Estimated by a model fitted to DFT

CoPt(100) on a Tb₂O₂Te(102) substrate by ML-estimated r2SCAN+rVV10 (remark: this method failed a lab check: work of separation) → interfacial work of separation 2.09 J m-2